These calculated values have been blurred a little, so none is exact

Formula	Symmetry	Case	Method	Remark	Result
monoclinic HfO2	-	Ba substituting for Hf next to the Lu_Hf substitutional defect	approximate HSE06	the host may rearrange around Ba_Hf–Lu_Hf(0); the host may rearrange around Ba_Hf–Lu_Hf(-1)	0/-1 thermodynamic level (from VBM) 1.05 eV
wurtzite GaN	P63mc	Al on Ga's site next to interstitial Li	approximate HSE06	-	neutral complex dissociation energy 0.08 eV
α-quartz SiO2	-	nearest-neighbour configuration of Zr on the Si sublattice and one S atom in place of a host O atom	approximate HSE06	-	transition level above valence band (0/-1) 6.91 eV
monoclinic Ga2O3	-	complex of Hf replacing a Ga atom and a Sn_Ga substitution	approximate HSE06	-	binding energy of the +2 complex -0.17 eV